Machine-learning estimates, not calculations

Q: What does ML-estimated r2SCAN+rVV10 give for I-42d CuBSe2(110) on Fd-3m C(100)?
A: The W_sep is 3.38 J m-2.

Task: estimate the ML-estimated r2SCAN+rVV10 result for a film of R3̄m Pt₃Te₄(0001) on I4̄2d CuInS₂(110) (remark: this method failed a lab check: work of separation).
Answer: W_sep 0.39 J m-2

Task: estimate the ML-estimated r2SCAN+rVV10 result for P63/mcm Ta5N6(10-10) on Fm-3m Th(100).
Answer: W_sep 4.06 J m-2

Q: What does ML-estimated r2SCAN+rVV10 give for a film of Fm3̄m La(111) on R32 Ni₃S₂(011̄2)?
A: The W_sep is 3.11 J m-2.

Q: What does ML-estimated r2SCAN+rVV10 give for P63/m Nb3S4(11-20) on P-3m1 SiTe2(0001)?
A: The W_sep is 0.57 J m-2.

Task: estimate the ML-estimated r2SCAN+rVV10 result for a film of P6₂22 TaGe₂(0001) on Pm3̄m Sc₃InN(110).
Answer: W_sep 2.33 J m-2

Task: estimate the ML-estimated r2SCAN+rVV10 result for a film of F4̄3m NiMnSb(111) on Pm3̄m YPt₃(110).
Answer: W_sep 4.23 J m-2

Task: estimate the ML-estimated r2SCAN+rVV10 result for a film of Pm3̄m YAg(110) on P3̄m1 Ho₂O₂Se(011̄1) (remark: this method failed a lab check: work of separation).
Answer: W_sep 1.8 J m-2

Q: What does ML-estimated r2SCAN+rVV10 give for Fm-3m Ag(110) on C2/m NbAs2(001)?
A: The W_sep is 1.95 J m-2.

Q: What does ML-estimated r2SCAN+rVV10 give for a film of Fm3̄m Ir(100) on Fm3̄m ScS(100)?
A: The W_sep is 3.2 J m-2.

Task: estimate the ML-estimated r2SCAN+rVV10 result for P6/mmm ThNi2(10-10) on I4/mcm Co2B(110).
Answer: W_sep 4.56 J m-2

Q: What does ML-estimated r2SCAN+rVV10 give for Rh(111) on Al-ended Ti3AlC2(0001) (312 MAX structure) (remark: this method has passed no lab check, and failed one on pairs that react)?
A: The W_sep is 4.95 J m-2.